Estimates for ideal, clean interfaces

| compound | theory | remark | work of separation [J/m²] |
|---|---|---|---|
| hexagonal ZrTe(10-11)/tetragonal AgInS2(101) | ML-estimated r²SCAN+rVV10 | this method failed a lab check: work of separation | 2.03 |
| hexagonal SrCuAs(10-10)/orthorhombic BaPbO3(100) | ML-estimated r²SCAN+rVV10 | - | 1.56 |
| Pbcn Mo2C(111) on P2/c InTaO4(11-1) | ML-estimated r²SCAN+rVV10 | this method failed a lab check: work of separation | 2.59 |
| hexagonal ScB2(10-11)/cubic Pd(100) | ML-estimated r²SCAN+rVV10 | - | 4.05 |
| tetragonal Nb3B2(100)/cubic AlP(110) | ML-estimated r²SCAN+rVV10 | this method failed a lab check: work of separation | 2.67 |
| Fm-3m NdTe(100) on Imm2 Cu2SnTe3(010) | ML-estimated r²SCAN+rVV10 | - | 0.8 |
| YF3(001)–Ce(111) interface | ML-estimated r²SCAN+rVV10 | this method failed a lab check: a work of adhesion's change between two substrates | 1.2 |
| cubic Au(100)/tetragonal Zn3P2(001) | ML-estimated r²SCAN+rVV10 | this method failed a lab check: work of separation | 1.39 |
| cubic ErAs(100)/orthorhombic OsP2(101) | ML-estimated r²SCAN+rVV10 | this method failed a lab check: work of separation | 2.03 |
| P4/mmm MnIr(110) on Pm-3m VRh3(111) | ML-estimated r²SCAN+rVV10 | - | 4.88 |
| cubic YPt2(111)/orthorhombic Al2TiO5(010) | ML-estimated r²SCAN+rVV10 | this method failed a lab check: work of separation | 1.83 |
| cubic BN(110)/orthorhombic Rh2O3(100) | ML-estimated r²SCAN+rVV10 | - | 1.61 |
| Cmcm YSi(010) on P-3m1 Ag2F(01-11) | ML-estimated r²SCAN+rVV10 | - | 2.62 |
| tetragonal Sn(100)/tetragonal CuInTe2(110) | ML-estimated r²SCAN+rVV10 | this method failed a lab check: work of separation | 0.5 |
| Ama2 Sr2SnS4(100) on P2/c ScTaO4(110) | ML-estimated r²SCAN+rVV10 | - | 0.84 |
| Fm-3m RbI(100) on C2/m Y2Si2O7(110) | ML-estimated r²SCAN+rVV10 | - | 0.38 |
| hexagonal ScB2(0001)/W(111) [Pm-3n] | ML-estimated r²SCAN+rVV10 | - | 6.34 |
| P6/mmm ThNi2(10-11) on Fm-3m Mg2Sn(110) | ML-estimated r²SCAN+rVV10 | this method failed a lab check: work of separation | 1.78 |
| monoclinic TaS3(10-1)/cubic FeCo(110) | ML-estimated r²SCAN+rVV10 | - | 1.7 |
| cubic NdMg2(111)/cubic AlSb(110) | ML-estimated r²SCAN+rVV10 | this method failed a lab check: work of separation | 1.69 |
| WO2(100)–Co(0001) interface | ML-estimated r²SCAN+rVV10 | this method has passed no lab check, and failed one on pairs that react | 2.25 |
| MgTiO3(0001)–Rh(111) interface | ML-estimated r²SCAN+rVV10 | this method failed a lab check: a work of adhesion's change between two substrates | 1.09 |
| Im-3m Fe(110) on Pnma Ni2Si(100) | ML-estimated r²SCAN+rVV10 | - | 4.31 |
| monoclinic Ti8Se3(001)/cubic AlAs(110) | ML-estimated r²SCAN+rVV10 | this method failed a lab check: work of separation | 1.77 |
| Cmmm Ta5B6(010) on Pmn21 AgCu2PS4(110) | ML-estimated r²SCAN+rVV10 | this method failed a lab check: work of separation | 1.49 |
| hexagonal VB2(10-12)/monoclinic Ni3Sn4(001) | ML-estimated r²SCAN+rVV10 | - | 3.27 |
| Fd-3m SrPd2(111) on P42/mnm MgF2(101) | ML-estimated r²SCAN+rVV10 | this method failed a lab check: work of separation | 0.8 |
| Pnma Nb2C(100) on Fm-3m ZrN(100) | ML-estimated r²SCAN+rVV10 | - | 3.33 |
| tetragonal NbAs(001)/tetragonal Cu2ZnGeSe4(001) | ML-estimated r²SCAN+rVV10 | this method failed a lab check: work of separation | 2.25 |
| monoclinic HfS3(001)/rhombohedral LaSb5O12(10-14) | ML-estimated r²SCAN+rVV10 | - | 0.2 |
| TaSi2(11−21)–Zr(0001) interface | ML-estimated r²SCAN+rVV10 | this method has passed no lab check, and failed one on pairs that react | 4.11 |
| I41/amd Sn(100) on Im-3m K(111) | ML-estimated r²SCAN+rVV10 | - | 0.74 |